Estimated by a model fitted to DFT

- I4/mmm WSi2(110) on I-42d AgGaS2(110): estimated r2SCAN+rVV10 (remark: this method failed a lab check: work of separation) work of separation 1.36 J/m²
- rhombohedral RbHoSe2(10-14)/orthorhombic MgB4(101): estimated r2SCAN+rVV10 work of separation 1.37 J/m²
- hexagonal Nb5N6(10-10)/kesterite Cu2ZnSnS4(100): estimated r2SCAN+rVV10 (remark: this method failed a lab check: work of separation) work of separation 2.12 J/m²
- bcc Ra(110)/fcc Al(100): estimated r2SCAN+rVV10 work of separation 1.25 J/m²
- rhombohedral Ba3Nb2O8(01-12)/perovskite YScO3(001): estimated r2SCAN+rVV10 work of separation 1.49 J/m²
- β-Mn-type Mo3Al2C(100)/cubic LaSn3(100): estimated r2SCAN+rVV10 work of separation 2.74 J/m²
- cubic SrHg(100)/CsCl-type TlCl(100): estimated r2SCAN+rVV10 (remark: this method failed a lab check: work of separation) work of separation 0.55 J/m²
- cubic V3Sb(100)/δ-Ni2Si(001): estimated r2SCAN+rVV10 work of separation 4.16 J/m²
- tetragonal BaNb7O9(001)/rhombohedral CuAlO2(01-12): estimated r2SCAN+rVV10 (remark: this method failed a lab check: work of separation) work of separation 1.24 J/m²
- orthorhombic CsS(101)/TiO2(112) [I41/amd]: estimated r2SCAN+rVV10 work of separation 0.33 J/m²
- Pnma ZrGe(010) on P63/mmc C(0001): estimated r2SCAN+rVV10 work of separation 0.7 J/m²
- bcc Ta(110)/hexagonal Ru(0001): estimated r2SCAN+rVV10 work of separation 5.72 J/m²